La5Ag4Zn (P4/mmm) | ML-r²SCAN | elastic modulus c13: 45 GPa
TaNb14Ge2Os7O4 (R3m) | ML-r²SCAN (remark: probably metallic, and in good metals electrons carry most of the heat) | lower limit of lattice thermal conductivity: 1.07 W/(m K)
Ba3Ti3H2O6 (Cmcm) | ML-r²SCAN | net magnetic moment μ: 0.001 μB/atom
Ni3IrSb3 (Cmcm) | ML-r²SCAN+rVV10 | D(EF): 0.537 per eV per atom
Ca3C2N4 (Immm) | ML-r²SCAN+SOC | r2SCAN-calculated gap including spin-orbit effects: 1.35 eV
Fe64RhGa63 (Pm-3m) | ML-r²SCAN | highest magnetic moment on any atom: 2.87 μ_B
Li7In2 (Cmmm) | ML-r²SCAN | Young's modulus: 39.9 GPa
SrPSiO5 (P-3m1) | ML-r²SCAN+U | mean sound speed: 4.18 km/s
RbLiMgO2 (C2/m) | ML-r²SCAN | highest polar longitudinal optical phonon frequency: 688 1/cm
Hf4Rh12P (Im-3m) | ML-r²SCAN | cohesion energy: 6.42 eV per atom
Al3InGa3BiSb3As3 (P1) | ML-r²SCAN | r²SCAN energy gap without spin-orbit interaction: 0.74 eV
SrNiGe (C2/m) | ML-r²SCAN | volume-specific absorption cross-section σ_abs/V of a small sphere in H₂O (700–1350 nm): 7.89 μm²/μm³
GaGeAsTe (P3m1) | ML-r²SCAN+rVV10 and r²SCAN | hole-polaron binding energy Eb: 3.4 meV
CaZnCoSi6NiPt (I-4m2) | ML-r²SCAN | elastic anisotropy index Aᵁ: 0.50
Cs6AgGe3Br11 (C2/m) | ML-r²SCAN+rVV10 | cohesion energy: 3.06 eV per atom
NaScO2 (R-3m), zirconium substituting for scandium (Zr_Sc) | ML-DD-RSH-CAM (remark: further charges may be stable) | E_CBM - E(+1/0): 1.04 eV
Ba2Ru3PtS4 (P-4m2) | ML-r²SCAN | unscreened plasma energy (minimum over polarisation directions): 0.86 eV
Ca3TiSi2O9 (P21/c) | ML-r²SCAN | estimated band gap with SOC: 3.69 eV
Tl3VSe4 (Pnma) | ML-r²SCAN+rVV10 | conduction-band effective mass along c: 3.1 m₀
EuBAsS4 (Pnma) | ML-r²SCAN+rVV10 | energy distance from the lowest conduction band to the next: 0.02 eV
TiSnO4 (Cmmm) | ML-r²SCAN | specific heat at constant volume at 298 K: 0.480 J/(g K)
PoAuPd (P-3m1) | ML-r²SCAN | interband part of Im ε(ω) at a photon energy of 1.5 eV: 27.1
Na2Ba(SO4)2 (R-3m) | ML-r²SCAN | net magnetic moment μ: 0.000 μB/atom
C15H12Cl2O2 (P-1) | ML-HSE | estimated band gap with SOC: 3.64 eV